Approximate values from a learned model for possibly hypothetical materials

Compound & Method & Remark & Gravimetric density [g/cm³] \\
\hline
amorphous Si33Ge16Te48Se3 & ML-r2SCAN+rVV10 & a learned potential made the glass & 4.43 \\